# Values estimated by a neural network for possibly hypothetical materials (not first-principles results)

With ML-HSE06, we obtain for B vacancy in Na3BO3 (P21/c) (remark: further charges may be stable) a transition level above valence band (+1/0) of 1.4 eV.